# Surrogate-model predictions

Calculations on the interface of β-In0.5Al0.5GaO3 with β-Ga0.75Al1.25O3 grown on β-Ga2O3(−201) with an ML model of a dielectric-dependent hybrid with spin–orbit coupling (remark: this method failed a lab check) yield a conduction band step from β-Al0.5In0.5GaO3 to β-Al1.25Ga0.75O3 of 0.93 eV.